{"compound": "bcc niobium metal", "system": "dilute Sn solute", "method": "ML-r2SCAN", "enthalpy of dissolution of the solute from its elemental form [eV]": -0.8}
{"compound": "CdBr₂ (0001) (P6₃mc) [4H polytype]/BaTiSi₃O₉ (0001) (P-6c2)", "method": "ML-r2SCAN+rVV10 with HSE06 band edges", "ΔE_v (film relative to the substrate) [eV]": 0.1}
{"compound": "SrZr₀.₇₅Hf₀.₂₅O₃/Ba₀.₅Ca₀.₅ZrO₃ (substrate: Ba₀.₅Ca₀.₅ZrO₃(001))", "method": "an ML model of a dielectric-dependent hybrid with spin–orbit coupling", "remark": "this method failed a lab check", "ΔE_c (second layer relative to the first layer) [eV]": -0.4}
{"compound": "InP–a-Hf₀.₆Ga₀.₄O₁.₁N₀.₄₇ interface", "method": "ML-r2SCAN with hybrid band edges", "remark": "a learned potential made the glass; this method failed a lab check", "ΔE_c (insulator relative to the semiconductor) [eV]": 1.8}
{"compound": "Si2Zr2O", "space_group": "P4/mmm", "system": "(001) surface", "method": "ML-r2SCAN+rVV10", "E_surf [J/m2]": 1.1}
{"compound": "TiO2", "space_group": "Pbca", "system": "Cl on O's site, in the growth that favours it most", "method": "ML-r2SCAN with HSE06 band edges", "remark": "further charges may be stable", "defect formation energy E^f for a mid-gap Fermi level [eV]": 0.4}
{"compound": "Zr2Sc2S2N5", "space_group": "P-1", "method": "ML-r2SCAN", "m_e* [mₑ]": 1.1}
{"compound": "VAuS₂O₂", "space_group": "#1", "system": "at T = 300 K", "method": "ML-r2SCAN", "k_L (no isotope scattering) [W m⁻¹ K⁻¹]": 5}